# Neural-network predictions for real and hypothetical materials

| compound | symmetry | method | result |
|---|---|---|---|
| SrGd2O4 | P21 | ML-r2SCAN meta-GGA | αV/3 at 300 K 9.9 ppm/K |
| MoZrCu2 | P4mm | ML-r²SCAN, quasi-harmonic to first order | r²SCAN orientation-averaged coefficient of linear thermal expansion at 300 K 9.7 ppm/K |
| BaCaO4 | I4/mmm | ML-r2SCAN meta-GGA | αV/3 at 300 K 19.3 ppm/K |
| Hf2MoO7 | P21/m | ML-r²SCAN, quasi-harmonic to first order | r²SCAN orientation-averaged coefficient of linear thermal expansion at 300 K 6.2 ppm/K |
| Ir7Ni2 | P-31m | ML-r²SCAN, quasi-harmonic to first order | r²SCAN orientation-averaged coefficient of linear thermal expansion at 300 K 7.6 ppm/K |
| HgMnTe3O12 | P4/mmm | ML-r²SCAN+U | αV/3 at 300 K 5.2 ppm/K |
| dicalcium manganate | Pbam | ML-r2SCAN meta-GGA | αV/3 at 300 K 9.9 ppm/K |
| HfNb | Pmmm | ML-r2SCAN meta-GGA | αV/3 at 300 K 7.3 ppm/K |
| Re2Al | P42/mnm | ML-r²SCAN, quasi-harmonic to first order | r²SCAN orientation-averaged coefficient of linear thermal expansion at 300 K 5.4 ppm/K |
| Mg8Se7S | F-43m | ML-r2SCAN meta-GGA | αV/3 at 300 K 5.7 ppm/K |
| Na2TbLuO4 | Fmmm | ML-r2SCAN meta-GGA | αV/3 at 300 K 12.6 ppm/K |
| In4NbCo5 | P4/mmm | ML-r²SCAN, quasi-harmonic to first order | r²SCAN orientation-averaged coefficient of linear thermal expansion at 300 K 13.0 ppm/K |
| SrAgSeF | I-4m2 | ML-r2SCAN meta-GGA | αV/3 at 300 K 20.7 ppm/K |
| SnTc2Br6 | P3 | ML-r²SCAN, quasi-harmonic to first order | r²SCAN orientation-averaged coefficient of linear thermal expansion at 300 K 23.1 ppm/K |
| CaP3NOF18 | P1 | ML-r²SCAN, quasi-harmonic to first order | r²SCAN orientation-averaged coefficient of linear thermal expansion at 300 K 29.6 ppm/K |
| Sr2Ga2S5 | Pbca | ML-r²SCAN+rVV10, quasi-harmonic to first order | r²SCAN orientation-averaged coefficient of linear thermal expansion at 300 K 13.3 ppm/K |